Crystal  Symmetry  Case  Method  Remark  Result
MgCo5Ga4  Cmmm  -  ML-DFT-r2SCAN  -  ΔEf -0.1 eV atom⁻¹
Si4Zr4V2W6In2C9  C2/m  (001) surface  ML-RPBE  -  RPBE-calculated carbon adsorption energy ΔE_C* 3.9 eV
a-Ge–As–Se (22 at.% Ge, 12 at.% As and 66 at.% Se)  -  -  ML-DFT-r2SCAN  a learned potential made the glass  total dielectric constant (electronic + ionic) 8
RbHgScF6  P312, No. 149  -  ML-DFT-r2SCAN  -  mh* 17 m₀
P42/mnm MoO2(101) on P63/mmc AlTi4N3(0001)  -  -  ML-r2SCAN+rVV10  this method failed a lab check  work of separation W_sep 4.6 J m⁻²
Y10FeCd3  P63/mmc, No. 194  -  ML-DFT-r2SCAN  -  free-carrier plasma frequency 1.3 eV
a-Si–Sb–Te–S (13 at.% Si, 49 at.% Sb, 21 at.% Te and 17 at.% S)  -  -  ML-DFT-r2SCAN  a learned potential made the glass  total dielectric constant (electronic + ionic) 26
Rb6Li6ReBiO12  P-1, No. 2  -  ML-r2SCAN, quasi-harmonic to first order  -  r²SCAN orientation-averaged coefficient of linear thermal expansion at 300 K 22 ppm/K
K3NaMg2Si2O8  Pc, No. 7  -  ML-r2SCAN+rVV10  -  ΔEf -2.7 eV atom⁻¹
LaHfAl2Pt9  P3m1  -  ML-DFT-r2SCAN  -  shear modulus of elasticity 71 GPa
Y5Ge2Sb  I4/mcm, No. 140  -  ML-DFT-r2SCAN  -  free-carrier plasma frequency 1.9 eV
bilayer NbNiTe5  -  -  ML-r2SCAN+rVV10  this method failed a lab check  ideal work of separation 0.35 J m⁻²
MgNi2Ga  F-43m  -  ML-DFT-r2SCAN  -  shear modulus of elasticity 42 GPa
a-Ge–Te–Se (12 at.% Ge, 85 at.% Te and 3 at.% Se)  -  -  ML-r2SCAN+rVV10  a learned potential made the glass  dens. 5.5 g/cm³
Ca2Hf7O16  P1, No. 1  V_O migration, ion charge: -2, path: the easiest  ML-r2SCAN on a learned potential's paths  -  migration energy barrier 0.7 eV
Nb2O3F  Imma, No. 74  -  ML-r2SCAN+U  -  ΔEf -2.7 eV atom⁻¹